Rough figures, taken from calculations and perturbed at random.

Approximate r2SCAN migration energy barrier Em parallel to the (0 0 1) plane for Au_i migration in tetragonal tin monoxide (P4/nmm, no. 129, singly positive): 0.1 eV.
Q: What is the approximate r2SCAN migration barrier for 3D diffusion for H_i migration in Pt (platinum)? A: 0.15 eV.
For P_i migration in fluorite-type calcium fluoride (Fm-3m, no. 225, singly negative), we find the approximate r2SCAN migration energy barrier Em parallel to the (1 1 1) plane to be 0.59 eV.
In approximate r2SCAN, the migration barrier Em in the [1 -1 0] direction associated with Al migration by the vacancy mechanism in GeO2 (P42/mnm, rutile, on Ge's site, paired with a vacancy of Ge, charge -5) (remark: The guest and the vacancy have formal charges of one sign, so they may repel, and be kept together only by the definition) is 2.32 eV.
The approximate r2SCAN result for the migration barrier Em in the [0 0 1] direction of diffusion of O-site N via O vacancies in polar orthorhombic hafnium oxide (Pca21, no. 29, singly positive) is about 1.0 eV.
In the case of diffusion of Ga-site Ca via Ga vacancies in GaSb (gallium antimonide) (net charge -4) (remark: The guest and the vacancy have formal charges of one sign, so they may repel, and be kept together only by the definition), the migration barrier for 3D diffusion from approximate HSE06 is 1.9 eV.
We report the approximate HSE06 migration barrier Em in the [0 0 1] direction for B migration by the interstitial mechanism in HfO2 (P21/c, monoclinic, charge +3) as about 0.97 eV.
The value we adopt for the approximate r2SCAN migration barrier for 3D diffusion of diffusion of Zn-site Cd via Zn vacancies in zinc-blende ZnS (F-43m, no. 216, doubly negative) is 1.58 eV.
Entry for Mo migration by the interstitial mechanism in SiC (P63mc, 4H, charge +1, unpaired electrons: 1): approximate HSE06 migration energy barrier Em parallel to the (0 0 1) plane = 3.72 eV.
The approximate r2SCAN value of the migration barrier Em in the [0 1 0] direction for Sn_i migration in ordered crystalline IGZO (P2/m, no. 10, doubly positive) (remark: r2SCAN's barrier changed by -0.48 eV from the smaller supercell to the larger, so it may not be converged in the cell's size; In r2SCAN a form with the displaced host atom further from the guest, or the host further rearranged, lies up to 0.3 eV below the lowest compact form) is 1.71 eV.
In approximate r2SCAN, the migration barrier for 3D diffusion associated with diffusion of Ti-site Mn via Ti vacancies in TiN (titanium nitride) is about 4.05 eV.
The approximate HSE06 number for the migration barrier Em in the [1 0 0] direction of Br_i migration in polar orthorhombic hafnium oxide (Pca21, no. 29, singly positive) is 1.42 eV.
In approximate HSE06, the migration barrier for 3D diffusion associated with C_i migration in GaP (gallium phosphide) (net charge 0) is about 0.95 eV.
